ML-hybrid DFT (HSE06) predicts that Ba3UO2(GeO3)4 (space group C2/c, #15) has an estimated band-gap energy of 4.3 eV.
ML-DFT (r2SCAN) gives TbAl2Au (space group Pnma, #62) a bulk modulus of 101 GPa.
ML-r²SCAN+rVV10 predicts that YCuO2(11-20) (P63/mmc) with a Pd(100) (Fm-3m) overlayer (remark: this method failed a lab check) has a work of separation of 1.6 J m⁻².
an ML model of a dielectric-dependent hybrid + spin-orbit coupling predicts that a PbTiO3/LaIn0.25Al0.75O3 heterostructure, (001) orientation, at the in-plane lattice constant of CaZrO3 (remark: this method failed a lab check) has a CBO (LaAl0.75In0.25O3 − PbTiO3) of 2.7 eV.
ML-r²SCAN, without spin-orbit coupling, over all directions predicts that Mg3Tm4O9 (space group R32, #155) has an electron effective mass of 0.5 mₑ.
ML-DFT (r2SCAN) predicts that NaFeNbS3 (space group P21/m, #11) has an orientation-averaged linear expansion coefficient α(300 K) of 18 ppm/K.
ML-DFT (r2SCAN) predicts that ZnAl6GeAs8 (space group Cm, #8) has a ΔH_f of -0.5 eV/atom.
ML-DFT (r2SCAN) predicts that LaRh3Ge2 (space group P63/mmc) has a ΔH_f of -0.9 eV/atom.
an ML model of a learned potential predicts that amorphous Si22As34S44 (at.%) has a density of 2.5 g/cm^3.
ML-DFT (r2SCAN) predicts that amorphous Co78B22 oxide (remark: a learned potential made the glass) has a total dielectric constant (electronic + ionic) of 11.
ML-DFT (r2SCAN) gives a (010)-oriented surface of ZnTiAs2O6 (space group Cm, #8) an ionization potential (IP) of 6.6 eV.
ML-DFT (r2SCAN) predicts that a neutral vacant O site in Mg3Nb4O12 (space group Im-3, #204) (O-rich) has a formation energy of 6.0 eV.
ML-r²SCAN+rVV10 predicts that K12Tl4IBr4N3O4 (space group P-1, #2) has a valence-band hole effective mass of 5 mₑ.
ML-r²SCAN with HSE06 band edges predicts that interstitial H in MgZn7O8 (space group Cm) (in the growth that favours it most) (remark: further charges may be stable) has a formation energy with the Fermi level at midgap of 0.6 eV.
ML-r²SCAN+rVV10 gives HfTiN2Cl2 (space group Pmm2) a ΔH_f of -2.0 eV/atom.
ML-DFT (r2SCAN) predicts that a (100)-oriented surface of MoIrGa (space group F-43m, #216) has a specific surface energy of 2.6 J m⁻².
ML-DFT (r2SCAN) predicts that amorphous ZnO–Ga2O3–In2O3 (80.2 mol% ZnO, 16.2 mol% Ga2O3, 3.6 mol% In2O3) (remark: a learned potential made the glass) has a total dielectric constant (electronic + ionic) of 12.
ML-DFT (r2SCAN) predicts that Ti6Ge2N9 (space group R-3m, #166) has a bulk modulus of 120 GPa.
ML-DFT (r2SCAN) predicts that Gd3O3S (space group R-3, #148) (remark: without LO-TO splitting) has a highest-frequency Γ mode without LO–TO splitting of 495 1/cm.
ML-DFT (r2SCAN) predicts that Ca3ThF10 (space group Cmcm, #63) has a valence-band hole effective mass of 6 mₑ.
an ML model of a dielectric-dependent hybrid + spin-orbit coupling gives a β-Ga1.75In0.25O3/β-Al0.75In0.5Ga0.75O3 heterostructure, (010) orientation, at the in-plane lattice constant of β-Al0.25Ga1.75O3 (remark: this method failed a lab check) a VBO (β-In0.25Ga1.75O3 − β-Al0.75In0.5Ga0.75O3) of -0.1 eV.
ML-DFT (r2SCAN) gives Li4SrYb2Sb4 (space group Immm, #71) a ΔH_f of -1.0 eV/atom.
ML-DFT (r2SCAN) predicts that MgSiO3 (space group Cmcm, #63) has a high-frequency dielectric constant ε_∞ (r2SCAN) of 3.2.
ML-HSE06 + spin-orbit coupling predicts that Al0.8125Ga0.1875P0.8125Sb0.1875/AlAs on GaAs(001) (remark: this method failed a lab check) has a VBO (Al0.8125Ga0.1875P0.8125Sb0.1875 − AlAs) of 0.2 eV.
an ML model of a dielectric-dependent hybrid + spin-orbit coupling predicts that a β-Al0.5In0.25Ga1.25O3/β-Ga1.5Al0.5O3 heterostructure, (001) orientation, at the in-plane lattice constant of β-Al1.25In0.25Ga0.5O3 (remark: this method failed a lab check) has a VBO (β-Al0.5In0.25Ga1.25O3 − β-Al0.5Ga1.5O3) of 0.1 eV.
ML-r²SCAN+rVV10 with HSE06 band edges gives a vacant H site in C6H4N4O3Be (space group P21/c, #14) (remark: further charges may be stable) a transition level ε(1−/0) measured from the VBM of 2.4 eV.
ML-DFT (r2SCAN) predicts that Mo3N4 (space group P-31m, #162) has a modulus of rigidity of 214 GPa.
ML-r²SCAN+U gives CdVO3 (space group P-1, #2) (remark: without LO-TO splitting) a highest-frequency Γ mode without LO–TO splitting of 799 1/cm.
ML-DFT (r2SCAN) gives amorphous (SiO2)0.802(K2O)0.132(Al2O3)0.066 (remark: a learned potential made the glass) a total dielectric constant (electronic + ionic) of 5.3.
ML-DFT (r2SCAN) predicts that NiGe on CdSe(000-1) has an interface energy of 1.1 J m⁻².
ML-r²SCAN with HSE06's shift predicts that amorphous Ge16Se44Te40 (remark: a learned potential made the glass; this method failed a lab check) has an estimated Tauc optical gap of 1.0 eV.
ML-r²SCAN+rVV10 with HSE06 band edges predicts that a Te antisite on the S site in TeS (space group Pnma, #62) (in the growth that favours it most) (remark: further charges may be stable) has a formation energy with the Fermi level at midgap of 0.1 eV.